Rough figures, taken from calculations and perturbed at random

gallium nitride (GaN), ($\mathrm{Vac_{Ga}}$ + $\mathrm{F_{i}}$) complex by approximate DFT-HSE06 (remark: v_Ga–F_i can rearrange into a lower defect; F_i can rearrange into a lower defect) => binding energy for Fermi level in the middle of the gap (isolated defects minus complex) 2.08 eV
HfO2 (Pca21), vacancy of Hf next to interstitial H by approximate DFT-HSE06 (remark: the host may rearrange around v_Hf–H_i(0); v_Hf(0) can rearrange into a lower defect; the host may rearrange around v_Hf(0); v_Hf can rearrange into a lower defect) => binding energy for neutral pair from neutral constituents (isolated defects minus complex) 5.55 eV
alpha-quartz SiO2 (P3221), C on O's site next to interstitial H by approximate DFT-HSE06 => binding energy for $\mathrm{C_{O}}$′ + $\mathrm{H_{i}}^{•}$ -> ($\mathrm{C_{O}}$-$\mathrm{H_{i}}$)$^{×}$ (isolated defects minus complex) 4.47 eV
zinc telluride (ZnTe), ($\mathrm{Vac_{Te}}$ + $\mathrm{Vac_{Te}}$) complex by approximate DFT-HSE06 (remark: v_Te–v_Te can rearrange into a lower defect; v_Te can rearrange into a lower defect) => binding energy for $\mathrm{Vac_{Te}}^{••}$ + $\mathrm{Vac_{Te}}^{••}$ -> ($\mathrm{Vac_{Te}}$-$\mathrm{Vac_{Te}}$)$^{••••}$ (isolated defects minus complex) -1.03 eV
β-silicon nitride (#176), ($\mathrm{Mg_{Si}}$ + $\mathrm{Ti_{Si}}$) complex by approximate DFT-HSE06 (remark: some electrons of Mg_Si–Ti_Si(-3) may be the host's own) => binding energy for $\mathrm{Mg_{Si}}$′′ + $\mathrm{Ti_{Si}}$′ -> ($\mathrm{Mg_{Si}}$-$\mathrm{Ti_{Si}}$)′′′ (isolated defects minus complex) -1.05 eV
alpha-alumina, ($\mathrm{C_{Al}}$ + $\mathrm{Zr_{Al}}$) complex by approximate DFT-HSE06 (remark: C_Al–Zr_Al(-3) has rearranged away from the named sites; the host may rearrange around C_Al–Zr_Al(-3); the host may rearrange around C_Al(-3)) => binding energy for $\mathrm{C_{Al}}$′′′ + $\mathrm{Zr_{Al}}^{×}$ -> ($\mathrm{C_{Al}}$-$\mathrm{Zr_{Al}}$)′′′ (isolated defects minus complex) 2.78 eV
ordered Hf$_{0.5}$Zr$_{0.5}$O$_2$ (#7), ($\mathrm{N_{O}}$ + $\mathrm{Ta_{Hf}}$) complex, an ordered alloy by approximate DFT-HSE06 (remark: some electrons of N_O–Ta_Hf(-5) may be the host's own; N_O–Ta_Hf(-5) may not be converged; some electrons of Ta_Hf(-4) may be the host's own) => binding energy for $\mathrm{N_{O}}$′ + $\mathrm{Ta_{Hf}}$′′′′ -> ($\mathrm{N_{O}}$-$\mathrm{Ta_{Hf}}$)′′′′′ (isolated defects minus complex) -0.34 eV
silicon (Si), ($\mathrm{Zn_{Si}}$ + $\mathrm{Co_{i}}$) complex by approximate DFT-HSE06 => binding energy for $\mathrm{Zn_{Si}}^{×}$ + $\mathrm{Co_{i}}^{•}$ -> ($\mathrm{Zn_{Si}}$-$\mathrm{Co_{i}}$)$^{•}$ (isolated defects minus complex) 0.55 eV
monoclinic zirconia (#14), ($\mathrm{Ga_{Zr}}$ + $\mathrm{Hf_{Zr}}$) complex by approximate DFT-HSE06 (remark: the host may rearrange around Ga_Zr–Hf_Zr(+2); the host may rearrange around Ga_Zr(+2)) => binding energy for $\mathrm{Ga_{Zr}}^{••}$ + $\mathrm{Hf_{Zr}}^{×}$ -> ($\mathrm{Ga_{Zr}}$-$\mathrm{Hf_{Zr}}$)$^{••}$ (isolated defects minus complex) -0.02 eV
3C-silicon carbide, ($\mathrm{O_{C}}$ + $\mathrm{P_{Si}}$) complex by approximate DFT-HSE06 => binding energy for Fermi level in the middle of the gap (isolated defects minus complex) -0.99 eV
disilicon dinitride oxide (Si$_2$N$_2$O) (#36), ($\mathrm{O_{N}}$ + $\mathrm{H_{i}}$) complex by approximate DFT-HSE06 => binding energy for neutral pair from neutral constituents (isolated defects minus complex) 4.34 eV
β-gallium oxide, ($\mathrm{N_{O}}$ + $\mathrm{Zn_{Ga}}$) complex by approximate DFT-HSE06 => binding energy for Fermi level in the middle of the gap (isolated defects minus complex) -0.09 eV
aluminum nitride (AlN), ($\mathrm{Li_{Al}}$ + $\mathrm{Zn_{Al}}$) complex by approximate DFT-HSE06 => binding energy for $\mathrm{Li_{Al}}^{×}$ + $\mathrm{Zn_{Al}}$′ -> ($\mathrm{Li_{Al}}$-$\mathrm{Zn_{Al}}$)′ (isolated defects minus complex) 0.54 eV
IGZO (InGaZnO$_4$) (#10), ($\mathrm{Zn_{Ga}}$ + $\mathrm{H_{i}}$) complex, an ordered alloy by approximate DFT-HSE06 => binding energy for Fermi level in the middle of the gap (isolated defects minus complex) 0.48 eV
gallium arsenide (GaAs), ($\mathrm{Be_{Ga}}$ + $\mathrm{S_{As}}$) complex by approximate DFT-HSE06 => binding energy for $\mathrm{Be_{Ga}}$′ + $\mathrm{S_{As}}^{•}$ -> ($\mathrm{Be_{Ga}}$-$\mathrm{S_{As}}$)$^{×}$ (isolated defects minus complex) -0.25 eV
zinc-blende GaP (F-43m), Te on P's site next to a vacancy of Ga by approximate DFT-HSE06 (remark: v_Ga can rearrange into a lower defect) => binding energy for neutral pair from neutral constituents (isolated defects minus complex) 3.02 eV